ML-r²SCAN+rVV10 predicts that the (10-11) surface of YFrS2 (R-3m, no. 166) has a predicted energy gap at the surface of 2.33 eV. ML-r²SCAN+U gives the (11-26) surface of VSiF6 (R-3, no. 148) a predicted energy gap at the surface of 2.22 eV. ML-r2SCAN gives the (10-10) surface of Mn2SrP2 (P-3m1, no. 164) a predicted energy gap at the surface of 0.49 eV. ML-r2SCAN gives the (010) surface of CaB2As4 (Pbcn, no. 60) a predicted energy gap at the surface of 0.78 eV. ML-r2SCAN gives the (22-1) surface of CoC2PO4NH6 (P-1, no. 2) a predicted energy gap at the surface of 2.46 eV. ML-r2SCAN gives the (10-1) surface of CrScY2Se6 (P21/c, no. 14) a predicted energy gap at the surface of 0.76 eV. ML-r²SCAN+U predicts that the (10-10) surface of MgBa3O4 (R-3c, no. 167) has a predicted energy gap at the surface of 2.25 eV. ML-r²SCAN+rVV10 predicts that the (101) surface of ordered AlP0.5As0.5 (I-42d, no. 122) has a predicted energy gap at the surface of 1.05 eV. ML-r²SCAN+U gives the (0001) surface of Sr3Zr2O8 (R-3m) a predicted energy gap at the surface of 3.09 eV. ML-r2SCAN predicts that the (12-1) surface of Ca8Ge15RuO40 (Pm, no. 6) has a predicted energy gap at the surface of 0.58 eV. ML-r²SCAN+rVV10 gives the (001) surface of SnAl2Se (I-42d, no. 122) a predicted energy gap at the surface of 0.81 eV. ML-r2SCAN predicts that the (010) surface of Ba5Se3O14 (Cmce, no. 64) has a predicted energy gap at the surface of 3.55 eV. ML-r2SCAN predicts that the (101) surface of AgTiS2O8 (P1, no. 1) has a predicted energy gap at the surface of 1.24 eV. ML-r2SCAN gives the (010) surface of ordered Mg0.25Zn0.75Se (Pmn21, no. 31) a predicted energy gap at the surface of 2.20 eV. ML-r2SCAN gives the (10-14) surface of Mg2HgO3 (R-3m, no. 166) a predicted energy gap at the surface of 1.86 eV. ML-r²SCAN+rVV10 gives the (010) surface of SmRb3As2S8 (C2/c, no. 15) (remark: 4f levels left out) a predicted energy gap at the surface of 1.97 eV. ML-r2SCAN predicts that the (21-30) surface of MgCaOS (P63mc, no. 186) has a predicted energy gap at the surface of 3.42 eV. ML-r²SCAN+rVV10 predicts that the (001) surface of GaBr2 (Pnna, no. 52) has a predicted energy gap at the surface of 3.15 eV. ML-r2SCAN gives the (101) surface of Er2Ba3O6 (I4/mmm, no. 139) (remark: 4f levels left out) a predicted energy gap at the surface of 2.86 eV. ML-r²SCAN+U predicts that the (010) surface of Cr2LaSr3O8 (Amm2, no. 38) has a predicted energy gap at the surface of 0.56 eV. ML-r2SCAN predicts that the (10-12) surface of TcCs2F6 (P-3m1, no. 164) has a predicted energy gap at the surface of 2.49 eV. ML-r2SCAN predicts that the (11-1) surface of HfTiO4 (P2/c) has a predicted energy gap at the surface of 3.23 eV. ML-r2SCAN gives the (10-10) surface of RbAs4O6N3 (P6/mmm, no. 191) a predicted energy gap at the surface of 2.51 eV. ML-r2SCAN gives the (001) surface of SrCaCu2Si8O20 (P-1) a predicted energy gap at the surface of 1.48 eV. ML-r²SCAN+U gives the (110) surface of PuU2Ba3O9 (C2/m, no. 12) a predicted energy gap at the surface of 0.57 eV. ML-r2SCAN gives the (10-12) surface of SrZnCO3F2 (P63/m, no. 176) a predicted energy gap at the surface of 4.45 eV. ML-r2SCAN predicts that the (101) surface of Nb2O5 (P41212, no. 92) has a predicted energy gap at the surface of 2.51 eV. ML-r²SCAN+rVV10 predicts that the (101) surface of Cs3Rb2KI6 (C2/m) has a predicted energy gap at the surface of 4.17 eV. ML-r2SCAN gives the (010) surface of V2GeSe3 (Cc, no. 9) a predicted energy gap at the surface of 0.25 eV. ML-r²SCAN+U gives the (010) surface of β-NiC2O4 a predicted energy gap at the surface of 3.32 eV. ML-r²SCAN+rVV10 predicts that the (010) surface of DyLiS2 (Cm, no. 8) (remark: 4f levels left out) has a predicted energy gap at the surface of 2.18 eV. ML-r2SCAN predicts that the (001) surface of SbVO5 (P21/c, no. 14) has a predicted energy gap at the surface of 1.94 eV.